formula & space group & system & functional & remark & transition level ε(0/−) measured from the VBM [eV] \\
\hline
SrMg2S3 & P-3m1 & point defect Li(Mg) & ML-HSE06 & further charges may be stable & 0.28 \\